Estimates, from a fitted model

ML-estimated formation enthalpy [eV/atom]:
Ta$_{7}$EuO$_{19}$: -3.15
lead(IV) bromide (PbBr$_{4}$) (space group P$\bar{4}$3m): -0.54
Ce$_{0.8}$Sm$_{0.2}$O$_{1.8}$: -3.81
Na2Si4O9: -2.97
LiSi$_{2}$Ir$_{2}$: -0.68
Cu$_{2}$Sc$_{3}$La$_{3}$O$_{11}$: -3.23
K$_{2}$O$_{3}$S (space group P2$_{1}$/c): -1.95
GeMn$_{6}$Sn$_{6}$: -0.09